# ML estimates for possibly hypothetical materials

Compound  Space group  Functional  Estimated band gap [eV]
Ca2Mg3Hg3Se8  P-3m1  ML-r2SCAN+rVV10  0.83
Sc3Ti4Sn3Ir8  Cm  ML-r²SCAN  0.00
Ba3SnB6Te12S  P3m1  ML-r²SCAN  1.22
La18Zr3Ta2S30  Im-3  ML-r²SCAN  0.00